Learned estimates of DFT results (not calculations).

ML-r2SCAN+rVV10 with HSE06 band edges gives the N_S defect in Cd5SeS4 (R3m) (remark: further charges may be stable) an ε(0/1−) − E_v of 0.3 eV.

ML-r2SCAN gives InGaAs2(001) with a ZrCr2 overlayer a γ_int of -0.2 J/m^2.

ML-r2SCAN predicts that Ba2Pd4InSn (P-3m1) has an intraband plasma frequency of 4.9 eV.

ML-r2SCAN+rVV10 with HSE06 band edges gives the Na(110)/TiO2(101) (rutile structure) interface a Schottky barrier height for electrons of 0.2 eV.

ML-r2SCAN gives Cs2SbF7 (R-3) a bulk modulus of 16 GPa.

ML-HSE06 gives Cs2Te3 (Cmce) a predicted band gap E_g of 1.2 eV.

ML-r2SCAN predicts that Ti2Al2In2C5 (P3m1) has a shear modulus G of 86 GPa.

ML-r2SCAN gives the Al–Sc antisite pair in Sc3AlO6 (R-3) (charge: 0) a formation energy of a pair of neighbouring anti-site defects of 1.1 eV.

ML-r2SCAN predicts that Ta2Ni2GaSb (I-42d) has a static relative permittivity of 28.

ML-r2SCAN+rVV10 gives TbN(100) on top of AgAlO2(10-10), fit 2 (remark: this method failed a lab check) an interface separation energy of 0.8 J/m^2.

ML-r2SCAN+U gives the (100) surface of NiSn(SO4)2 (C2/m) (from the bulk band edges) an E_vac − E_VBM of 8.1 eV.

ML-HSE06 predicts that the Co_Cu defect in Dy3CuGeSe7 (P63) (remark: further charges may be stable; 4f levels left out) has an ε(0/1−) − E_v of 2.2 eV.

ML-r2SCAN gives amorphous 47.4Ta2O5–25La2O3–27.6HfO2 (mol%) (remark: a learned potential made the glass) a low-frequency dielectric constant of 20.

ML-r2SCAN predicts that the (10-11) surface of W3MoN6 (P63/mcm) has a WF of 4.8 eV.

ML-r2SCAN with HSE06 band edges gives the Mo_V defect in CrVO4-type indium vanadate (in the growth that favours it most) (remark: further charges may be stable) an E_form (E_F at midgap) of -0.6 eV.

ML-r2SCAN gives the v_O× defect in Ag7Cr4O16 (R-3m) (O-rich) a formation energy of 1.1 eV.